# Machine-learning estimates

* Y3Mn2Mo2O12 (R-3): ML-r2SCAN+U distance to the next conduction band of its spin 0.11 eV
* ZnCa2VO6 (P1): ML-r2SCAN+U distance to the next conduction band of its spin 1.65 eV
* Na3LaNp2S6 (C2/m): ML-r2SCAN+rVV10 distance to the next conduction band of its spin 0.23 eV
* Cu4Te3Pt3O16 (Cc): ML-r2SCAN+U distance to the next conduction band of its spin 0.01 eV
* Ca2BiNpO6 (Fm-3m): ML-r²SCAN distance to the next conduction band of its spin 0.05 eV
* U2O(AsO4)2 (Cmce): ML-r2SCAN+U distance to the next conduction band of its spin 0.00 eV
* LiCu2Mn3O8 (R3): ML-r2SCAN+U distance to the next conduction band of its spin 0.15 eV
* CsCr4Sb3OsSe6O12 (P312): ML-r²SCAN distance to the next conduction band of its spin 0.08 eV
* SrGdAgTe2S (Cmcm): ML-r2SCAN+rVV10 distance to the next conduction band of its spin 0.20 eV
* Sr2VSe4 (P2_1/m): ML-r2SCAN+rVV10 distance to the next conduction band of its spin 0.01 eV
* TbGdO3 (Pnma): ML-r2SCAN+U distance to the next conduction band of its spin 0.02 eV
* SrAg2PuF8 (P-1): ML-r2SCAN+rVV10 distance to the next conduction band of its spin 0.09 eV
* YCuSe2 (P3m1): ML-r²SCAN distance to the next conduction band of its spin 0.56 eV
* Cu2BiNpS4 (P2/m): ML-r2SCAN+rVV10 distance to the next conduction band of its spin 0.23 eV
* CsK2MnO2 (I2_12_12_1): ML-r²SCAN distance to the next conduction band of its spin 0.52 eV
* Ba2FeH6 (Fm-3m): ML-r²SCAN distance to the next conduction band of its spin 0.25 eV